Provenance: each value below was estimated by a machine-learned model emulating the named method, and none was calculated or measured. Some random noise has been added.

The ML-estimated HSE06 value of the pair stabilization energy (energy saved by combining two neutral defects into a neutral complex) for Sn on the Hf sublattice paired with one Al atom in an interstitial position at nearest-neighbour distance in HfO2 (Pca21) is 1.51 eV.
Based on ML-estimated HSE06, the binding energy for a defect pair in 3C-SiC with the Zr interstitial next to one N atom in an interstitial position (remark: all defects neutral) is estimated at about 3.23 eV.
We report the ML-estimated HSE06 pair binding energy for an extra O atom between lattice sites with the As-on-Mg substitution as its nearest neighbour in rock-salt MgO (remark: all defects neutral) as 4.6 eV.
With ML-estimated HSE06, the pair stabilization energy (energy saved by combining two neutral defects into a neutral complex) for the nearest-neighbour pair of Cr at an interstitial site and the C_i defect in fluorite CeO2 is 3.2 eV.
Estimated defect binding energy (pair and separate parts all uncharged, positive means bound) for Cr on a host lattice site next to Pt at a site normally held by C in C (Fd-3m) (ML-estimated HSE06): about 2.3 eV.
According to ML-estimated HSE06, the pair binding strength (energy by which the neutral pair lies below its separate neutral constituents) for a defect pair in quartz-type GeO2 with interstitial Cu next to interstitial Au equals 2.7 eV.
